## CuMgO12P4 [C2/c], temperature: 300 K
ML-r2SCAN results
isotopically pure lattice thermal conductivity: 2.10 W/(m K)